Surrogate-model predictions

zinc-blende InP, single F atom replacing P as a nearest neighbour of an interstitial Li atom | ML-predicted HSE06 | binding energy (positive if they attract) (between neutral defects): 0.52 eV
beta-Ga2O3 (C2/m), nearest-neighbor pair of phosphorus replacing an oxygen atom and carbon at an oxygen site | ML-estimated HSE06 | binding energy (attraction positive) for C_O(+4) + P_O(+1) → C_O–P_O(+5): -0.15 eV
monoclinic ZrO2 (P21/c), Li substituting for Zr in the first coordination shell of interstitial Cl | surrogate HSE06 | stabilization energy of the pair in Li_Zr(-3) + Cl_i(0) → Li_Zr–Cl_i(-3): 1.1 eV
3C-SiC, Cl on C's site next to Te on Si's site | surrogate HSE06 | binding energy (positive if they attract) (Cl_C(+1) + Te_Si(+2) → Cl_C–Te_Si(+3)): -0.19 eV